Machine-learned estimates follow: all values approximate what the named method would give, and none is a calculation or measurement. Some random noise has been added.

In the estimated HSE description of a single InMgV defect in Ge (remark: all defects neutral), the cumulative binding energy is about 2.6 eV.
For the Ni_{i}-Y_{Ge} associate in zinc-blende Si0.5Ge0.5 (compositionally ordered alloy), the E_b (neutral defects, > 0 is attractive) at the estimated HSE level of theory is 2.29 eV.
Within estimated HSE, the binding energy (positive if they attract) (between neutral defects) for the Ba_Ge–F_Ge pair in zinc-blende SiGe (F-43m, compositionally ordered alloy) comes to about 3.4 eV.
The binding energy Eb for neutral defects (energy cost of separating the pair) for a complex of zinc at a substitutional site and a tantalum interstitial in diamond-cubic Ge, according to estimated HSE, is 1.9 eV.
Entry for the defect in diamond-cubic Ge (Fd-3m) made by adding one Cl atom in an interstitial position to the vacancy-centred In3V cluster (remark: all defects neutral): estimated HSE stepwise interstitial binding energy = 3.15 eV.
Using estimated HSE, we find that the complex binding energy (neutral pair from neutral constituents, positive means attraction) for a substitutional N impurity at the Ge site complexed with a H interstitial in zinc blende Si0.5Ge0.5 (atomically ordered alloy) is about 2.7 eV.
Estimated HSE puts the binding energy (isolated defects minus complex) for neutral pair from neutral constituents for the Ag-B pair (Ag_{Ge}–B_{i}) in diamond-cubic Ge (#227) at 2.1 eV.
What does estimated HSE give for the interstitial binding energy (relative to the existing neutral cluster and a distant neutral interstitial, positive if bound) of one F atom in an interstitial position bound to a vacancy with four Te on neighbouring lattice sites in silicon-I? 1.11 eV.
Estimated HSE predicts the Eb for neutral pair from neutral constituents (positive means attraction) for the Sn_Si-Nb_i complex in zincblende Si0.5Ge0.5 (F-43m, an ordered alloy) to be about 0.52 eV.
Our estimated HSE estimate of the E$_{bind}$ (neutral defects, energy cost of separating the pair) for the lanthanum–hydrogen complex (La$_{Si}$–H$_{i}$) in diamond cubic elemental silicon (Fd-3m) is 2.34 eV.
The table lists the estimated HSE attachment energy (one extra neutral interstitial joining a neutral cluster, positive if bound) for a single Ti interstitial trapped by a vacant site bordered by one B in substitutional positions in diamond-cubic Ge as 3.9 eV.
For reference, the estimated HSE vacancy-dopant cluster binding energy (amount by which the neutral cluster lies below all its isolated neutral parts) for a complex of one vacancy and two Al and one In on adjoining lattice sites in silicon (Si) is 4.1 eV.
Within the estimated HSE approximation, the incremental interstitial binding energy for the defect in diamond cubic Si made by adding an extra Au atom between lattice sites to a complex of one vacancy and three Sn on adjoining lattice sites (remark: all defects neutral) takes the value 3.38 eV.
When the C2V cluster in Si-I with the Nb_i defect attached (remark: all defects neutral) is treated with estimated HSE, the binding energy of the added interstitial is about 3.93 eV.
